Estimates from a network trained on simulations

SnMoO4 (I4_1/a) by ML-r2SCAN → low-frequency dielectric constant 44.9
Ba3Li2S4 (C2/m) by ML-r²SCAN and r²SCAN+rVV10 → low-frequency dielectric constant 12.0
MgZn7Te6Se2 (R-3) by ML-r²SCAN and r²SCAN+rVV10 → low-frequency dielectric constant 10.7
RbCu2TaSe4 (Ama2) by ML-r²SCAN+rVV10 → low-frequency dielectric constant 8.2
LaGdWCrO6 (P1) by ML-r²SCAN+U, with HSE06's ε∞ → low-frequency dielectric constant 20.6
Li2MgSiO4 (lithium magnesium orthosilicate) (I-42m) by ML-r²SCANh → low-frequency dielectric constant 6.03
WSi2As4 (R3m) by ML-r2SCAN → low-frequency dielectric constant 12.7
Sr6Sn3SeS8 (P-1) by ML-r²SCAN and r²SCAN+rVV10 → low-frequency dielectric constant 22.4